Estimates, from a fitted model

Bear in mind that Cr0.1AsRh1.9 has an ML-estimated electrical resistivity of 5.2 μΩ·cm.